ML-r²SCAN+rVV10 gives Pa-3 PdAs2(110) on P4mm BaTiO3(100), fit 2 (remark: this method failed a lab check) a work of separation of 0.8 J/m². ML-r²SCAN+rVV10 predicts that Pm-3m LaMg(110) on Pnma GeTe(100) (remark: this method failed a lab check) has a work of separation of 1.7 J/m². ML-r²SCAN+rVV10 predicts that Fm-3m VN(100) deposited on Fddd TiSi2(001) (remark: this method failed a lab check) has a work of separation of 2.4 J/m². ML-r²SCAN+rVV10 gives F-43m ZnS(110) deposited on Pnma GdGaO3(110) (remark: this method failed a lab check) a work of separation of 1.2 J/m². ML-r²SCAN+rVV10 predicts that P63/mmc Mg(10-10) deposited on R-3m Bi4Te3(10-14) (remark: this method failed a lab check) has a work of separation of 1.1 J/m². ML-r²SCAN+rVV10 gives Fm-3m LaN(100) deposited on I-42d ZnGeP2(101) (remark: this method failed a lab check) a work of separation of 1.2 J/m². ML-r²SCAN+rVV10 gives R-3m RbLuS2(0001) deposited on F-43m CdTe(110) (remark: this method failed a lab check) a work of separation of 0.2 J/m². ML-r²SCAN+rVV10 gives Pm-3m Cu3Au(100) deposited on I-4 ZnAl2Se4(100) (remark: this method failed a lab check) a work of separation of 1.3 J/m². ML-r²SCAN+rVV10 gives P6/mmm YGa2(0001) deposited on I-42d AgInTe2(001) (remark: this method failed a lab check) a work of separation of 2.3 J/m². ML-r²SCAN+rVV10 predicts that Cmcm ScGe2(010) deposited on I41/a CaWO4(001) (remark: this method failed a lab check) has a work of separation of 1.4 J/m². ML-r²SCAN+rVV10 predicts that I41/amd YSi2(001) deposited on P63mc ZnO(11-20) (remark: this method failed a lab check) has a work of separation of 1.8 J/m². ML-r²SCAN+rVV10 predicts that Fm-3m Pt(110) on P3221 SiO2(10-11), fit 2 (remark: this method failed a lab check) has a work of separation of 1.9 J/m².